Estimated by a model fitted to DFT

formula  theory  remark  interfacial work of separation [J/m²]
cubic SrTl(100) on hexagonal LaSeF(10-10)  estimated r²SCAN+rVV10  this method failed a lab check: work of separation  1
tetragonal InGaSb<sub>2</sub>(001) [zincblende (100)] on tetragonal HgCdTe<sub>2</sub>(001) [zincblende (100)]  estimated r²SCAN+rVV10  -  0.6
cubic Cu<sub>3</sub>Au(110) on orthorhombic GaO<sub>2</sub>H(100)  estimated r²SCAN+rVV10  this method failed a lab check: work of separation  0.7
I4/mmm Mn2Au(103) on I-42d MgGeP2(110)  estimated r²SCAN+rVV10  this method failed a lab check: work of separation  2
P-3m1 Sc2C(0001) on Cmcm ScSi(111)  estimated r²SCAN+rVV10  -  2.3
tetragonal ZrH<sub>2</sub>(112) on cubic PbTiO<sub>3</sub>(110)  estimated r²SCAN+rVV10  this method failed a lab check: work of separation  2.4
hexagonal Dy(0001) on cubic BP(111)B  estimated r²SCAN+rVV10  this method failed a lab check: work of separation  3.6
hexagonal CdBr<sub>2</sub>(0001) [4H polytype] on tetragonal Ca<sub>4</sub>Bi<sub>2</sub>O(001)  estimated r²SCAN+rVV10  -  0.3